Crystal & Space group & System & Functional & Remark & Donor level (1+/0) above E$_v$ [eV] \\
\hline
ordered Ca$_3$Zr$_{0.5}$Ti$_{1.5}$SnN$_6$ & P$\bar{1}$ & substitutional Pr on the Ca site (Pr$_\text{Ca}$) & ML-r²SCAN with HSE06 band edges & further charges may be stable; 4f levels left out & 2.39 \\
Ca4V2TeO12 & R3m & V vacancy & ML-r²SCAN with HSE06 band edges & further charges may be stable & 1.50 \\
KLaS$_2$ & R$\bar{3}$m & substitutional Br on the La site (Br$_\text{La}$) & ML-r²SCAN+rVV10 with HSE06 band edges & further charges may be stable & 1.16 \\
TiB3O6 & P63/m & Ti on B's site & ML-r²SCAN with HSE06 band edges & further charges may be stable & 1.65 \\
Ca2V2O7 & P21/c & interstitial H & ML-DD-RSH-CAM & further charges may be stable & 3.16 \\
HgZn$_2$Se$_3$ & Cc & substitutional Tb on the Zn site (Tb$_\text{Zn}$) & ML-r²SCAN+rVV10 with HSE06 band edges & further charges may be stable; 4f levels left out & 1.41 \\
ordered CuInSe$_{1.5}$S$_{0.5}$ & C2 & substitutional Al on the Cu site (Al$_\text{Cu}$) & ML-HSE06 & further charges may be stable & 0.87 \\
Y$_2$Mo$_4$O$_{15}$ & P2$_1$/c & substitutional Mn on the Mo site (Mn$_\text{Mo}$) & ML-DD-RSH-CAM & further charges may be stable & 1.72 \\
HfGe2O6 & C2/c & Al on Hf's site & ML-HSE06 & further charges may be stable & 1.16 \\
PtFe$_6$Co$_2$O$_9$ & Fm$\bar{3}$m & substitutional Y on the Pt site (Y$_\text{Pt}$) & ML-r²SCAN with HSE06 band edges & further charges may be stable & 1.73 \\
Cs$_2$MgH$_4$ & I4/mmm & substitutional Sc on the Mg site (Sc$_\text{Mg}$) & ML-r²SCAN with HSE06 band edges & further charges may be stable & 2.77 \\
Tl$_2$NpGeSe$_4$ & P2/m & Tl-site vacancy (V$_\text{Tl}$) & ML-DD-RSH-CAM & further charges may be stable & 0.01 \\